Surrogate-model predictions

Sn migration by the vacancy mechanism in SiC (space group F-43m) (3C, on Si's site, paired with a vacancy of Si, charge +2) was studied in surrogate r2SCAN, where its migration energy equals 7.15 eV.